Compound & Symmetry & Theory & Elastic stiffness constant C$_{12}$ [GPa] \\
\hline
Y2HfPd9 & P4/mmm & ML-r2SCAN & 118 \\